Output of a DFT surrogate (not simulated directly).

Crystal, Symmetry, Method, Solar absorptance α_s (opaque) [%]
HfFe3Te2, Cmme, ML-r²SCAN, 55
Li12Hf2Al10Ir, I-4, ML-r²SCAN, 39
MgPtIr2, Pmmn, ML-r²SCAN, 33
Si4W3Mo4, C2/m, ML-r²SCAN, 40
Pt2B, Fm-3m, ML-r²SCAN, 36
Ru5Ga2Bi, Pbam, ML-r²SCAN, 37
MgRh2Nb2, Fddd, ML-r²SCAN, 40
ordered YNi2Ge1.5Si0.5, P-4m2, ML-r²SCAN, 43
Sr2Zn6Ga, C2/m, ML-r²SCAN, 29
CrMn2, P63/mmc, ML-r²SCAN, 45
Hf3NbAl3V4C5, R3m, ML-r²SCAN, 47
Zr3Pt7Al2, R-3m, ML-r²SCAN, 40
CaMgSn4GePt3, C2, ML-r²SCAN, 44
NbMgZn2, F-43m, ML-r²SCAN, 48
ScCr2FeOs2, F-43m, ML-r²SCAN, 36
U2Ni2In, P4/mbm, ML-r²SCAN, 41